Estimated by a model fitted to DFT

P63/mmc Ti2InN(0001) on Fd-3m YRh2(111) | estimated r2SCAN+rVV10 | work of interfacial separation: 3.75 J/m²
Pt₆Si₅ (001)/Ti₂N (110) | estimated r2SCAN+rVV10 | work of interfacial separation: 4.63 J/m²
Fd-3m ScNi2(100) on P4132 Ta3Al2C(100) | estimated r2SCAN+rVV10 | work of interfacial separation: 4.4 J/m²
LuMg (100)/Ga₂Se₃ (010) | estimated r2SCAN+rVV10 (remark: this method failed a lab check: work of separation) | work of interfacial separation: 2.63 J/m²
Tl (0001) on an anti-CdI2-type Nb₂C (0001) substrate | estimated r2SCAN+rVV10 (remark: this method has passed no lab check, and failed one on pairs that react) | work of separation (WoS): 2.35 J/m²
SiO₂ (110) [I4̄2d]/RbTmO₂ (101̄4) | estimated r2SCAN+rVV10 | work of interfacial separation: 1.62 J/m²
PbTe (110)/Ag₃PS₄ (100) | estimated r2SCAN+rVV10 | work of interfacial separation: 0.6 J/m²
Imm2 Cu2SnTe3(010) on Fm-3m Al(110) | estimated r2SCAN+rVV10 | work of interfacial separation: 0.96 J/m²
PbClF (001)/LaInO₃ (001) | estimated r2SCAN+rVV10 | work of interfacial separation: 0.64 J/m²
PdCu₃ (111)/CoGa₃ (100) | estimated r2SCAN+rVV10 | work of interfacial separation: 2.8 J/m²
MgAu (100)/La₄O₄Se₃ (110) | estimated r2SCAN+rVV10 (remark: this method failed a lab check: work of separation) | work of interfacial separation: 1.86 J/m²
Cu₃Au (111) on a B-type pentoxide-type Ta₂O₅ (100) substrate | estimated r2SCAN+rVV10 (remark: this method failed a lab check: a work of adhesion's change between two substrates) | work of separation (WoS): 1.05 J/m²
RbTbS₂ (101̄4)/TiO₂ (100) [P4₂/mnm] | estimated r2SCAN+rVV10 | work of interfacial separation: 0.66 J/m²
FePd (001)/TlF (100) | estimated r2SCAN+rVV10 (remark: this method failed a lab check: work of separation) | work of interfacial separation: 0.68 J/m²
PrMg (110)/Ru₄Si₃ (001) | estimated r2SCAN+rVV10 | work of interfacial separation: 3.3 J/m²
ThN (100)/SbI₃ (101̄1) | estimated r2SCAN+rVV10 (remark: this method failed a lab check: work of separation) | work of interfacial separation: 1.35 J/m²